Throughout this document, values are a machine-learned model's estimates of what the named functional would produce, not calculations or measurements. Some random noise has been added.

The estimated HSE06 hybrid DFT result for the incremental interstitial binding energy of a cluster of three In substituted next to a vacancy in Si-I after capturing an interstitial C atom (remark: all defects neutral) is about 3.3 eV.
Note that the estimated r2SCAN meta-GGA dopant segregation energy (best interface site relative to the semiconductor interior, negative if the interface is preferred) for substitutional S on the Si site at the interface that SiGe(001) forms with Ti3Rh5 (remark: an idealized interface) is -2.1 eV.
As for an extra Fe atom between lattice sites at the junction of V3Pd and Si(111) (remark: an idealized interface), the bulk-to-interface transfer energy (dopant energy at the best interface site minus that in the semiconductor) with estimated r2SCAN meta-GGA comes out at about -2.9 eV.
The estimated HSE06 hybrid DFT data give the complex binding energy for neutral defects (energy released on pairing) for Cu on C's site next to interstitial Ru in C (Fd-3m) as 5.9 eV.
Estimated r2SCAN meta-GGA | W at an interstitial site at the plane of contact between Mo3Ga and Si(110) (remark: an idealized interface) | segregation energy (dopant energy at the best interface site minus that inside the semiconductor) | about -2.9 eV
The energy of segregation (dopant at the optimal interface site minus dopant in the semiconductor) that estimated r2SCAN meta-GGA assigns to C substituting for Si in the interfacial region of PtIn2/Si(111) (remark: an idealized interface) is -0.70 eV.
Q: What is the estimated r2SCAN meta-GGA interface segregation energy for C on a host lattice site placed at the NiSi2 (fluorite type)-on-Ge(111) interface (remark: an idealized interface)? A: 0.7 eV.
